Surrogate-model predictions

At the surrogate r2SCAN+rVV10 level, F-43m AlAs(110) on R-3m Ba3As2O8(01-12) shows an ideal work of separation of 1.37 J/m².
According to surrogate r2SCAN+rVV10, monoclinic BiSe2(10-1)/rhombohedral RbTmS2(0001) has an ideal work of separation of 0.61 J/m².
At the surrogate r2SCAN+rVV10 level, Pm-3m BaSnO3(110) on R-3m Sr2NBr(10-14) shows an ideal work of separation of 0.94 J/m².
At the surrogate r2SCAN+rVV10 level, Pm-3m LaPd3(100) on Fm-3m RbF(100) (remark: this method failed a lab check: work of separation) shows an ideal work of separation of 0.46 J/m².